# Learned estimates of DFT results for known or invented materials

Q: What does ML-r²SCAN+U+rVV10 give for the Ni2SeO3Cl2(102) surface (P21/m)?
A: The IP is 7.0 eV.

Task: estimate the ML-DFT (r2SCAN) result for Y4Ge3S12 (R3c).
Answer: shear modulus 16 GPa